Properties predicted by machine learning for real and hypothetical materials (not calculations):

## monoclinic Sr2Ru3O10(100)/cubic GaSb(100)
ML-r2SCAN+rVV10 results
remark: this method failed a lab check
interface separation energy: 1.63 J/m2

## cubic Ag(111)/monoclinic NbAs2(001), coincidence cell 2
ML-r2SCAN+rVV10 results
remark: this method failed a lab check
interface separation energy: 2.20 J/m2

## hexagonal NbN(10-10)/cubic UO3(100)
ML-r2SCAN+rVV10 results
remark: this method failed a lab check
interface separation energy: 0.91 J/m2

## cubic Al(110)/SnSiTe4(010) [Cmc21]
ML-r2SCAN+rVV10 results
remark: this method failed a lab check
interface separation energy: 0.63 J/m2

## trigonal CaZn2As2(0001)/orthorhombic Si2N2O(110)
ML-r2SCAN+rVV10 results
remark: this method failed a lab check
interface separation energy: 1.31 J/m2

## P63/mmc Lu(10-10) on P213 PtAl(100)
ML-r2SCAN+rVV10 results
remark: this method failed a lab check
interface separation energy: 3.21 J/m2

## cubic ZnTe(110)/tetragonal CdGeAs2(101)
ML-r2SCAN+rVV10 results
remark: this method failed a lab check
interface separation energy: 0.44 J/m2

## cubic LaS(100)/hexagonal CaAgP(10-10)
ML-r2SCAN+rVV10 results
remark: this method failed a lab check
interface separation energy: 1.48 J/m2

## orthorhombic SrRuO3(010)/tetragonal BaSrTi2O6(100) [perovskite (110)]
ML-r2SCAN+rVV10 results
remark: this method failed a lab check
interface separation energy: 2.63 J/m2

## cubic PtSn2(110)/rhombohedral Y6WO12(11-20)
ML-r2SCAN+rVV10 results
remark: this method failed a lab check
interface separation energy: 0.79 J/m2

## cubic MgAg(100)/tetragonal Cu2ZnSnS4(100)
ML-r2SCAN+rVV10 results
remark: this method failed a lab check
interface separation energy: 1.83 J/m2

## rhombohedral RbTbS2(0001)/cubic CaF2(111)
ML-r2SCAN+rVV10 results
remark: this method failed a lab check
interface separation energy: 0.14 J/m2

## cubic SrF2(110)/GaSe(0001) [P63/mmc]
ML-r2SCAN+rVV10 results
remark: this method failed a lab check
interface separation energy: 0.25 J/m2

## cubic K2SiF6(111)/hexagonal GaN(11-20)
ML-r2SCAN+rVV10 results
remark: this method failed a lab check
interface separation energy: 0.31 J/m2

## monoclinic InNbO4(010)/cubic SrSe(100)
ML-r2SCAN+rVV10 results
remark: this method failed a lab check
interface separation energy: 0.80 J/m2

## monoclinic CuAl(11-2)/tetragonal AlInAs2(100) [zincblende (110)]
ML-r2SCAN+rVV10 results
remark: this method failed a lab check
interface separation energy: 1.48 J/m2

## P2/c ZnWO4(110) on P4/nmm LaCuOSe(100)
ML-r2SCAN+rVV10 results
remark: this method failed a lab check
interface separation energy: 0.92 J/m2

## orthorhombic ScAlN2(110) [wurtzite (10-10)]/hexagonal Zn(0001)
ML-r2SCAN+rVV10 results
remark: this method failed a lab check
interface separation energy: 1.39 J/m2

## tetragonal Zr5Te4(100)/cubic Li(110), coincidence cell 2
ML-r2SCAN+rVV10 results
remark: this method failed a lab check
interface separation energy: 0.78 J/m2

## triclinic HfZrO4(001) [baddeleyite (001)]/cubic BaS(100), coincidence cell 2
ML-r2SCAN+rVV10 results
remark: this method failed a lab check
interface separation energy: 0.87 J/m2

## Pm-3m NiAl(111) on C2/c SnNb2O6(100)
ML-r2SCAN+rVV10 results
remark: this method failed a lab check
interface separation energy: 1.32 J/m2

## Pnma SrY2O4(001) on Fm-3m BaO(100)
ML-r2SCAN+rVV10 results
remark: this method failed a lab check
interface separation energy: 0.89 J/m2

## monoclinic In6S7(001)/cubic SiC2N4(100)
ML-r2SCAN+rVV10 results
remark: this method failed a lab check
interface separation energy: 0.76 J/m2

## Fm-3m YH2(110) on Fd-3m Ca2Ta2O7(110)
ML-r2SCAN+rVV10 results
remark: this method failed a lab check
interface separation energy: 1.39 J/m2

## tetragonal TiH2(101)/hexagonal ThNi2(10-11)
ML-r2SCAN+rVV10 results
remark: this method failed a lab check
interface separation energy: 2.42 J/m2

## tetragonal FePt(100)/cubic Cu(110), coincidence cell 2
ML-r2SCAN+rVV10 results
remark: this method failed a lab check
interface separation energy: 3.89 J/m2

## cubic ThRh3(110)/cubic BaSnO3(100)
ML-r2SCAN+rVV10 results
remark: this method failed a lab check
interface separation energy: 2.89 J/m2

## tetragonal Sn(110)/SnSe(100) [Pnma]
ML-r2SCAN+rVV10 results
remark: this method failed a lab check
interface separation energy: 0.47 J/m2

## cubic LiCl(100)/orthorhombic MgSiN2(100)
ML-r2SCAN+rVV10 results
remark: this method failed a lab check
interface separation energy: 0.95 J/m2

## Pm-3m HoHg(110) on P63mc AlN(10-10)
ML-r2SCAN+rVV10 results
remark: this method failed a lab check
interface separation energy: 2.20 J/m2

## hexagonal LaCu2(10-11)/cubic TiN(100)
ML-r2SCAN+rVV10 results
remark: this method failed a lab check
interface separation energy: 1.68 J/m2

## hexagonal ZnO(11-20)/cubic BAs(110)
ML-r2SCAN+rVV10 results
remark: this method failed a lab check
interface separation energy: 1.56 J/m2